# Predictions of a model fitted to DFT (not first-principles results)

* HfTiFe2Ir2Ga2 in P-4m2, (100) surface: ML-r2SCAN IP 4.3 eV
* Zr3Mo on an a-HfSiO4 substrate: ML-r2SCAN (remark: a learned potential made the glass; this method failed a lab check) effective workfunction Φ_eff 3.9 eV
* junction between β-Ga1.5Al0.5O3 and β-Ga0.75Al1.25O3, strained to β-Al0.5In0.25Ga1.25O3 (010): an ML model of a dielectric-dependent hybrid with spin–orbit coupling (remark: this method failed a lab check) conduction band offset ΔEc (positive if lower in β-Al0.5Ga1.5O3) 0.8 eV
* In3O3(PO4) in R3m, No. 160: ML-r²SCANh formation enthalpy -2.0 eV per atom
* Cl solute in Al at 400 K: ML-r2SCAN grain boundary segregation free energy -1.4 eV
* Y4RuSb in C2/c, No. 15: ML-r2SCAN shear modulus G 25 GPa
* Ba0.5Pb0.5HfO3/LaScO3 on SrSnO3(001): an ML model of a dielectric-dependent hybrid with spin–orbit coupling (remark: this method failed a lab check) conduction band offset ΔEc (positive if lower in Ba0.5Pb0.5HfO3) 1.6 eV
* K solute in Ti at 850 K: ML-r2SCAN grain boundary segregation free energy -0.5 eV